Estimated by a model fitted to DFT

formula; functional; remark; result
Mo (110)/CuAl2-structured Ta2Si (112) interface; ML-r2SCAN+rVV10; this method has passed no lab check, and failed one on pairs that react; work of interfacial separation per unit area 4.6 J m⁻²
orthorhombic Nb5B6 (010)/cubic ScAuSn (110) junction; ML-r2SCAN+rVV10; this method failed a lab check: work of separation; interface separation energy 3.34 J m⁻²
tetragonal TaP (001)/hexagonal Hf5Si3 (0001) junction; ML-r2SCAN+rVV10; -; interface separation energy 4.28 J m⁻²
cubic VRh3 (100)/cubic YAg (111) junction; ML-r2SCAN+rVV10; -; interface separation energy 3.27 J m⁻²
monoclinic TaSb2 (10-1)/cubic V (100) junction; ML-r2SCAN+rVV10; -; interface separation energy 2.97 J m⁻²
cubic Pt (110)/cubic V3Si (100) junction; ML-r2SCAN+rVV10; -; interface separation energy 5.96 J m⁻²
cubic ThO2 (111)/tetragonal Bi2O2Te (101) junction; ML-r2SCAN+rVV10; -; interface separation energy 0.51 J m⁻²
hexagonal MoC (10-10)/rhombohedral InSe (0001) junction; ML-r2SCAN+rVV10; this method failed a lab check: work of separation; interface separation energy 0.31 J m⁻²
cubic ThSe (100)/tetragonal SnO2 (100) junction; ML-r2SCAN+rVV10; this method failed a lab check: work of separation; interface separation energy 3.06 J m⁻²
SiO2 (001) [P41212]/rhombohedral InBO3 (10-14) junction; ML-r2SCAN+rVV10; -; interface separation energy 1.85 J m⁻²
monoclinic ZrTe3 (10-1)/cubic Fe3Al (110) junction; ML-r2SCAN+rVV10; -; interface separation energy 1.91 J m⁻²
cubic Co2FeAl (110)/tetragonal RuO2 (100) junction; ML-r2SCAN+rVV10; -; interface separation energy 3.03 J m⁻²